Estimated by a model fitted to DFT

| Compound | Space group | Case | Functional | Remark | Result |
|---|---|---|---|---|---|
| monoclinic HfO2 | - | Br_O substitution next to La at a Hf site | ML-estimated HSE06 | - | binding energy (attraction positive) for Br_O(+1) + La_Hf(-1) → Br_O–La_Hf(0) 0.67 eV |
| diamond cubic Si | Fd-3m | antimony replacing a silicon atom next to selenium substituting for silicon | estimated HSE06 | shallow levels aren't counted | depth of the +1/0 level below the CBM 0.12 eV |